Values estimated by a neural network for known or invented materials.

R3̄m RbNdO₂(101̄4)/C2/m Al₂O₃(100) was studied in ML-r2SCAN+rVV10 with HSE06 band edges (remark: 4f levels left out), where its valence band offset E_v(RbNdO₂) − E_v(Al₂O₃) equals 0.93 eV. Within ML-r2SCAN+rVV10 with HSE06 band edges, F4̄3m CdS(110)/P6₃/mmc GaS(0001) is found to have a valence band offset E_v(CdS) − E_v(GaS) of -0.36 eV.